Source of all values: a machine-learned model estimating the named method's output, not calculations or measurements. Some random noise has been added.

In this work, the stepwise interstitial binding energy for the vacancy-centred C4V cluster in diamond cubic Si (Fd-3m) with a single Nb interstitial attached (remark: all defects neutral) at the surrogate hybrid DFT (HSE06) level is 3.93 eV.
What does surrogate hybrid DFT (HSE06) give for the binding energy (positive if they attract) (between neutral defects) of Cu on Ge's site next to interstitial Zn in diamond-cubic Ge (Fd-3m)? 2.1 eV.
The surrogate hybrid DFT (HSE06) result for the stepwise interstitial binding energy of a single P3V defect in Ge after capturing one Ru atom in an interstitial position (remark: all defects neutral) is 4.0 eV.
This section concerns a monovacancy with three As substituted in its first shell in Si (silicon) with the Mo interstitial attached, whose attachment energy (one extra neutral interstitial joining a neutral cluster, positive if bound) in surrogate hybrid DFT (HSE06) is about 1.78 eV.
Within the surrogate hybrid DFT (HSE06) approximation, the E_bind (neutral defects, positive if bound) for substitutional Cr on the Ge site adjacent to substitutional B on the Ge site in zinc-blende Si₀.₅Ge₀.₅ (chemically ordered alloy) takes the value -0.1 eV.
